# Neural-network predictions for real and hypothetical materials

Eu5Lu3O12 (I212121)
functional: ML-HSE06 hybrid DFT
high-frequency dielectric constant: 3.82

K4Re2OCl10 (I4/mmm)
functional: ML-HSE06 hybrid DFT
high-frequency dielectric constant: 3.11

Ba3V(BO3)3 (R-3)
functional: ML-r2SCAN+U and HSE06
high-frequency dielectric constant: 3.24

AlSnTaO6 (Pnc2)
functional: ML-r2SCAN meta-GGA
ε∞ (r2SCAN): 4.22

C18H30N4S2 (P-1)
functional: ML-HSE06 hybrid DFT
high-frequency dielectric constant: 2.79

Sc2Te4O11 (C2/c)
functional: ML-HSE06 hybrid DFT
high-frequency dielectric constant: 4.33

AgPr(SO4)2 (C2/m)
functional: ML-HSE06 hybrid DFT
high-frequency dielectric constant: 2.70

Ba3Fe2(SeO3)6 (R-3c)
functional: ML-HSE06 hybrid DFT
high-frequency dielectric constant: 3.42

Mg2ZnTe3 (Imm2)
functional: ML-r2SCAN and r2SCAN+rVV10
high-frequency dielectric constant: 5.77

CuAlS2 (P-1)
functional: ML-r2SCAN and r2SCAN+rVV10
high-frequency dielectric constant: 5.89

BaBeS2 (Pna21)
functional: ML-r2SCAN meta-GGA
high-frequency dielectric constant: 4.84

Y3Sb2PO12 (P-1)
functional: ML-r2SCAN meta-GGA
ε∞ (r2SCAN): 3.70

Lu2O2(TiO3) (Cmcm)
functional: ML-r2SCAN meta-GGA
ε∞ (r2SCAN): 4.16

RbScCdPCl11 (Cmm2)
functional: ML-HSE06, on the structure from r2SCAN+rVV10
HSE06 electronic dielectric constant: 2.87

NiV2O6·4H2O (C2/c)
functional: ML-r2SCAN+U and HSE06
high-frequency dielectric constant: 3.14

ZrTiP4O14 (P3)
functional: ML-r2SCAN and HSE06
high-frequency dielectric constant: 2.92

AuCSe3 (P-31m)
functional: ML-r2SCAN meta-GGA
ε∞ (r2SCAN): 12.4

Cu2HgO4 (I4_1/a)
functional: ML-HSE06, on the structure from r2SCAN+U
high-frequency dielectric constant: 8.4

ScInS3 (Pnma)
functional: ML-r2SCAN meta-GGA
ε∞ (r2SCAN): 6.04

Ba2MoO5 (P212121)
functional: ML-HSE06 hybrid DFT
high-frequency dielectric constant: 3.97

Dy2Tc2S7 (Fd-3m)
functional: ML-HSE06 hybrid DFT
high-frequency dielectric constant: 10.2

LiCa4Mg2NdS8 (C2/m)
functional: ML-r2SCAN meta-GGA
ε∞ (r2SCAN): 4.97

HfCl4 (P2/c)
functional: ML-HSE06 hybrid DFT
high-frequency dielectric constant: 3.06

CaY2V3S2O16 (P-1)
functional: ML-r2SCAN+U and HSE06
high-frequency dielectric constant: 3.55